* orthorhombic ordered BeSe0.25S0.75 [#31]: ML-r²SCAN average LTC at room temperature excluding isotope scattering, from r2SCAN Boltzmann transport calculations 60 W/(m·K)
* orthorhombic Lu3Zr2Ti6AlO22 [#21]: ML-r²SCAN average LTC at room temperature excluding isotope scattering, from r2SCAN Boltzmann transport calculations 4.3 W/(m·K)
* rhombohedral ordered GaSe0.25S0.75 [#160]: ML-r²SCAN average LTC at room temperature excluding isotope scattering, from r2SCAN Boltzmann transport calculations 19.6 W/(m·K)
* Sr5Ta4O15 [P-3c1], at 300 K: ML-r²SCAN lattice contribution to thermal conductivity in the isotopically pure limit 2.65 W/(m·K)
* rhombohedral KNdSO [#166], at 300 K: ML-r2SCAN+U lattice contribution to thermal conductivity in the isotopically pure limit 4.7 W/(m·K)
* cubic Hg3OBr4 [#198], at 300 K: ML-r²SCAN lattice contribution to thermal conductivity in the isotopically pure limit 0.280 W/(m·K)
* tetragonal Ba2CaSc2O6 [#139], at 300 K: ML-r²SCAN lattice contribution to thermal conductivity in the isotopically pure limit 4.2 W/(m·K)
* triclinic RbGaSi7Te12 [#1], at 300 K: ML-r²SCAN lattice contribution to thermal conductivity in the isotopically pure limit 0.240 W/(m·K)
* monoclinic ZnInBiO4 [#11], temperature: 300: ML-r²SCAN average LTC at room temperature excluding isotope scattering, from r2SCAN Boltzmann transport calculations 3.7 W/(m·K)
* Pd2HfO6 [P-31m], temperature: 300: ML-r²SCAN average LTC at room temperature excluding isotope scattering, from r2SCAN Boltzmann transport calculations 25.7 W/(m·K)
* orthorhombic In2SnS4 [#62], at 300 K: ML-r²SCAN lattice contribution to thermal conductivity in the isotopically pure limit 1.16 W/(m·K)
* orthorhombic AlInCuTe3Ir [#35], at 300 K: ML-r2SCAN+rVV10 lattice contribution to thermal conductivity in the isotopically pure limit 5.1 W/(m·K)